1. Cu1 H13 Nb1 O6 Se11 (P21, #4): ML-HSE06 estimated band gap 1.72 eV